Properties predicted by machine learning for possibly hypothetical materials:

With ML-r2SCAN meta-GGA, we obtain for Ni2(SeO3)F2 (space group Pnma) a max. phononic bandgap width of 98 cm^-1.